Surrogate-model predictions for materials that may not exist (not simulated directly)

ML-r2SCAN+rVV10 with HSE06 band edges run on 4H-structured SiC(10−10) with a Re(0001) overlayer finished: electron barrier = 1.63 eV
ML-r2SCAN meta-GGA run on RaY2ZnO5 (Pnma), (011) surface, from the bulk band edges finished: ionization potential = 4.44 eV